compound; space group; system; method; remark; acceptor ionization energy (0/-) [eV]
Be23Si5N22; Pmm2, #25; Al atom occupying a Be lattice site; ML-r2SCAN with HSE06 band edges; further charges may be stable; 4.09
NiSnF4; P4/nmm, #129; F vacancy; ML-HSE06; further charges may be stable; 3.20
HfAlZnBO6; C2/c, #15; Hf-on-Al antisite defect; ML-HSE06; further charges may be stable; 5.58
Bi2O2(SeO3); Aem2, #39; N atom occupying an O lattice site; ML-r2SCAN+rVV10 with HSE06 band edges; further charges may be stable; 1.06
HAlSe2; I-42d, #122; Se-on-Al antisite defect; ML-r2SCAN with HSE06 band edges; further charges may be stable; 1.57
Bi2Mo2O9; Pbcn, #60; Bi-on-Mo antisite defect; ML-r2SCAN with HSE06 band edges; further charges may be stable; 1.09
Rb6CaO4; P6_3mc, #186; F atom occupying an O lattice site; ML-r2SCAN with HSE06 band edges; further charges may be stable; 3.19
HgS; P3_221, #154; Zn atom occupying a Hg lattice site; ML-r2SCAN+rVV10 with HSE06 band edges; further charges may be stable; 2.27
IrTe6Cl3; R-3c; O on Cl's site; ML-HSE06; further charges may be stable; 0.53
Cu2Al2SeS3; C2, #5; Mg atom occupying a Cu lattice site; ML-HSE06; further charges may be stable; 2.71
InAlSiO5; Pnma; In vacancy; ML-HSE06; further charges may be stable; 1.72
Zn4SeS3; Pmm2; interstitial S; ML-HSE06; further charges may be stable; 2.33
Ga2CuHg3Se2Cl6; P2_12_12_1, #19; Cl interstitial; ML-r2SCAN+rVV10 with HSE06 band edges; further charges may be stable; 1.05
CuBSe2; I-42d, #122; N atom occupying a Se lattice site; ML-HSE06; further charges may be stable; 0.04
Li3BS3; Pnma, #62; N atom occupying a S lattice site; ML-r2SCAN with HSE06 band edges; further charges may be stable; 1.70
CuBe2GaSe4; I-42m; Cu vacancy; ML-DD-RSH-CAM; further charges may be stable; 0.18